Approximate values from a learned model for possibly hypothetical materials (not calculations):

CaIn5Br2 [P-4m2], (100) surface by ML-DFT-PBEsol -> surface energy 0.3 J/m2
NiZnO₂ [P4/mmm] by ML-PBEsol+U -> static dielectric constant 18
OsGe2O6 [P42/mnm], neutral O vacancy, O-rich by ML-DFT-r2SCAN -> formation energy 4.3 eV
Co₁₂V₂Ti₃Ta₄Ge₂₃ [Ibam] by ML-DFT-r2SCAN -> plasma energy in r2SCAN 1.6 eV
SrV₂O₆ (strontium metavanadate) [P2₁/c] by ML-DFT-r2SCAN -> static dielectric constant 31
Ga₂Au₈Cu(100) slab [C2/m] by ML-RPBE -> adsorption energy of H by RPBE 0.3 eV
Sn₀.₁₃As₀.₁Se₀.₇₇ glass by ML-r²SCAN+rVV10 (remark: a learned potential made the glass) -> Young's modulus 15 GPa
Ca2SiS4 [Ama2] by ML-DFT-r2SCAN -> predicted band gap 3.5 eV